Learned estimates of DFT results for possibly hypothetical materials (not calculations).

Within ML-r2SCAN+rVV10, the (112) tetragonal Ti17Si7 surface (I422) is found to have a WF of 3.75 eV.

rhombohedral Ba3Au2 (R-3m) was studied in ML-r2SCAN+rVV10, where its predicted energy band gap equals 0.00 eV.